# Output of a DFT surrogate for real and hypothetical materials (not first-principles results)

1. MgPO4 (space group Pnma), neutral O vacancy, O-rich: ML-r2SCAN+U ΔEf 0.5 eV
2. Cu₆CrO₈ (space group C2/m), V_O⁰, μ_O at the O-rich limit: ML-r2SCAN+U ΔEf 1.9 eV
3. SrSn(BO₃)₂ (space group R3̄), V_O⁰, μ_O at the O-rich limit: ML-DFT (r2SCAN) ΔEf 5.5 eV
4. Hf₄PtGe (space group P4/mcc), V_Ge⁰, μ_Ge at the Ge-rich limit: ML-DFT (r2SCAN) ΔEf 3.0 eV
5. La₃MnSi₅ (space group P6̄2c), V_Mn⁰, μ_Mn at the Mn-rich limit: ML-DFT (r2SCAN) ΔEf 0.5 eV
6. Zr₃SnO₈ (space group P2), V_O⁰, μ_O at the O-rich limit: ML-DFT (r2SCAN) ΔEf 4.6 eV
7. U₂Co₃N (space group P6₃/mmc), V_Co⁰, μ_Co at the Co-rich limit: ML-DFT (r2SCAN) ΔEf 1.4 eV
8. SiGeTe₄O₁₂ (space group P2₁/m), V_Te⁰, μ_Te at the Te-rich limit: ML-DFT (r2SCAN) ΔEf 5.9 eV
9. Na₅AuO₃ (space group C2/m), V_Na⁰, μ_Na at the Na-rich limit: ML-DFT (r2SCAN) ΔEf 2.4 eV
10. HfCoFeNi (space group F-43m), neutral Fe vacancy, Fe-rich: ML-DFT (r2SCAN) ΔEf 1.0 eV
11. ZrTa₂N₄ (space group Cmcm), V_N⁰, μ_N at the N-rich limit: ML-DFT (r2SCAN) ΔEf 2.9 eV
12. Zn₃Au₂Sn (space group P3̄m1), V_Zn⁰, μ_Zn at the Zn-rich limit: ML-DFT (r2SCAN) ΔEf 0.0 eV
13. LaB₂C (space group Pbam), V_C⁰, μ_C at the C-rich limit: ML-DFT (r2SCAN) ΔEf 2.3 eV
14. CdGeP2 (space group Pna21), neutral Ge vacancy, Ge-rich: ML-r2SCAN+rVV10 ΔEf 2.1 eV
15. NiRu3 (space group P-6m2), neutral Ru vacancy, Ru-rich: ML-DFT (r2SCAN) ΔEf 2.0 eV
16. Au2Ti2Ta2N3 (space group R-3m), neutral N vacancy, N-rich: ML-DFT (r2SCAN) ΔEf 3.1 eV
17. Mg₂Ir₅GeSi₂ (space group P4/mbm), V_Ir⁰, μ_Ir at the Ir-rich limit: ML-DFT (r2SCAN) ΔEf 1.1 eV
18. NbCoN (space group P4/nmm), V_N⁰, μ_N at the N-rich limit: ML-DFT (r2SCAN) ΔEf 2.2 eV
19. Ag₆Bi₃B₅S₁₅ (space group P1̄), V_Ag⁰, μ_Ag at the Ag-rich limit: ML-r2SCAN+rVV10 ΔEf 0.8 eV
20. Li4Pt3Mn3S12I (space group P-43n), neutral Li vacancy, Li-rich: ML-DFT (r2SCAN) ΔEf 3.3 eV
21. Ba2InPaO6 (space group I4/m), neutral O vacancy, O-rich: ML-DFT (r2SCAN) ΔEf 5.2 eV
22. Sr₂RhSbO₆ (space group P2₁/c), V_Sr⁰, μ_Sr at the Sr-rich limit: ML-DFT (r2SCAN) ΔEf 7.5 eV
23. Na₂CdSnS₄ (space group I4̄), V_S⁰, μ_S at the S-rich limit: ML-DFT (r2SCAN) ΔEf 1.9 eV
24. YAgZnTe₃ (space group R3m), V_Te⁰, μ_Te at the Te-rich limit: ML-DFT (r2SCAN) ΔEf 2.3 eV
25. SrSc₂Si₃O₁₀ (space group P2₁/m), V_O⁰, μ_O at the O-rich limit: ML-DFT (r2SCAN) ΔEf 5.8 eV
26. C₁₉H₁₃BrO (space group P1̄), V_O⁰, μ_O at the O-rich limit: ML-r2SCAN+rVV10 ΔEf 3.4 eV
27. SiPSe₃ (space group R3̄), V_P⁰, μ_P at the P-rich limit: ML-r2SCAN+rVV10 ΔEf 1.7 eV
28. ScPd₃Zn₂ (space group P6₃/mmc), V_Zn⁰, μ_Zn at the Zn-rich limit: ML-DFT (r2SCAN) ΔEf 1.5 eV
29. ZrMn₆V₆Ga₇Ru₅ (space group P4̄3m), Vac_Ru⁰, μ_Ru at the Ru-rich limit: ML-DFT (r2SCAN) ΔEf 1.4 eV
30. Cs₂Ba₂Ta₃AlO₁₂ (space group P1), V_Al⁰, μ_Al at the Al-rich limit: ML-DFT (r2SCAN) ΔEf 10.6 eV
31. Si₂S₃ (space group R3̄), V_Si⁰, μ_Si at the Si-rich limit: ML-DFT (r2SCAN) ΔEf 2.1 eV
32. FeRh3Ga2 (space group P4/mmm), neutral Ga vacancy, Ga-rich: ML-DFT (r2SCAN) ΔEf 1.8 eV